Machine-learning estimates, not calculations

{"formula": "cassiterite (SnO2)", "case": "S on O's site next to interstitial Cl", "xc": "ML-estimated HSE06", "binding energy (positive if they attract) (S_O(+2) + Cl_i(+1) → S_O–Cl_i(+3)) [eV]": -0.08}
{"formula": "zinc-blende GaP", "sg": "F-43m", "case": "Mo_Ga-Y_Ga complex", "xc": "estimated HSE06", "remark": "shallow levels aren't counted", "+1/0 thermodynamic level (from VBM) [eV]": 1.17}
{"formula": "polar orthorhombic HfO2", "case": "interstitial cobalt beside sodium on the hafnium site", "xc": "estimated HSE06", "remark": "shallow levels aren't counted", "transition level above valence band (-2/-3) [eV]": 4.95}
{"formula": "CaF2", "case": "diffusing Au interstitials in charge state -1, fluorite-type", "xc": "ML-predicted r2SCAN", "rate-limiting migration barrier [eV]": 1.01}
{"formula": "wurtzite AlN", "case": "Cl_N-V_N pair", "xc": "ML-predicted HSE06", "remark": "shallow levels aren't counted", "+5/+3 level, VBM-referenced [eV]": 0.21}
{"formula": "HfSiO4", "sg": "I41/amd", "case": "complex of Nb at a Hf site and Nb in place of one Hf atom", "xc": "ML-predicted HSE06", "binding energy (positive if they attract) (Nb_Hf(+1) + Nb_Hf(+1) → Nb_Hf–Nb_Hf(+2)) [eV]": -0.27}
{"formula": "α-Al2O3", "case": "nearest-neighbour configuration of the Al vacancy and a single Fe atom replacing Al", "xc": "estimated HSE06", "binding energy (positive if they attract) (Fe_Al(0) + v_Al(-3) → Fe_Al–v_Al(-3)) [eV]": 0.39}
{"formula": "TiN", "case": "substitutional In on the N sublattice diffusing with a N vacancy, rock-salt", "xc": "ML-r2SCAN", "migration energy [eV]": 3.69}
{"formula": "SiC", "sg": "F-43m", "case": "N migration by the vacancy mechanism, 3C, on C's site, paired with a vacancy of C, charge 0", "xc": "surrogate r2SCAN", "migration barrier [eV]": 4.26}
{"formula": "diamond (C)", "case": "nearest-neighbour configuration of a single Na atom replacing C and Mg substituting for C", "xc": "ML-estimated HSE06", "remark": "shallow levels aren't counted", "transition level for +1/0 relative to the VBM [eV]": 1.29}
{"formula": "garnet Y3Al5O12", "sg": "No. 230", "case": "interstitial vanadium diffusion, doubly positive", "xc": "surrogate DFT-r2SCAN", "migration barrier [eV]": 1.16}
{"formula": "h-BN", "sg": "P63/mmc", "case": "La atom occupying a B site next to Si on the B site", "xc": "estimated HSE06", "equilibrium binding energy at the valence band's top [eV]": -0.45}
{"formula": "beta-Ga2O3", "sg": "C2/m", "case": "C_i-N_i pair", "xc": "ML-predicted HSE06", "energy lowering upon pairing, C_i(+1) + N_i(0) → C_i–N_i(+1) [eV]": 2.27}
{"formula": "orthorhombic Si2N2O", "case": "oxygen substituting for nitrogen beside magnesium at a silicon site", "xc": "ML-predicted HSE06", "remark": "shallow levels aren't counted", "thermodynamic charge transition level (-1/-3) from the valence band [eV]": 6.35}
{"formula": "c-In2O3", "case": "Be on In's site next to Sc on In's site", "xc": "ML-predicted HSE06", "remark": "shallow levels aren't counted", "ε(+2/+1) measured down from the conduction band edge [eV]": 2.14}
{"formula": "silicon", "case": "interstitial Be next to a Co_i interstitial", "xc": "ML-HSE06", "charge-neutral pair binding energy [eV]": 0.59}
{"formula": "bixbyite Sc2O3", "case": "Nb occupying one Sc site and substitutional Zr on the Sc site side by side", "xc": "ML-HSE06", "binding energy of the -1 complex [eV]": 0.48}
{"formula": "wurtzite GaN", "case": "Mo substituting for Ga as a nearest neighbour of Si on the N sublattice", "xc": "estimated HSE06", "pair binding energy (Mo_Ga(+2) + Si_N(+1) → Mo_Ga–Si_N(+3)) [eV]": 0.81}
{"formula": "monoclinic ZrO2", "case": "Si on the Zr sublattice as a nearest neighbour of Li at an interstitial site", "xc": "surrogate HSE06", "binding energy for all-neutral constituents [eV]": 1.3}
{"formula": "bulk 2H-MoS2", "case": "Mg at a Mo site paired with Ta replacing a Mo atom", "xc": "ML-predicted HSE06", "remark": "shallow levels aren't counted", "transition level above valence band (-3/-4) [eV]": 1.38}
{"formula": "HfZrO4", "sg": "Pc", "case": "Ag_Zr-N_O pair, an ordered alloy", "xc": "ML-estimated HSE06", "binding energy for E_F pinned at the host's own trapped hole's level [eV]": 2.09}
{"formula": "α-quartz SiO2", "case": "Ag-on-Si substitution and an empty O lattice site side by side", "xc": "ML-predicted HSE06", "complex binding energy, Ag_Si(-2) + v_O(0) → Ag_Si–v_O(-2) [eV]": 3.34}
{"formula": "crystalline InGaZnO4, with Ga and Zn ordered in rows", "case": "P on Zn's site next to Sn on In's site", "xc": "ML-estimated HSE06", "Fermi-level-dependent binding energy at the conduction band's bottom [eV]": -0.27}
{"formula": "hexagonal La2O3", "sg": "P-3m1", "case": "Al on La's site next to P on La's site", "xc": "ML-HSE06", "remark": "shallow levels aren't counted", "charge transition level (-3/-4) below the conduction band minimum [eV]": 0.44}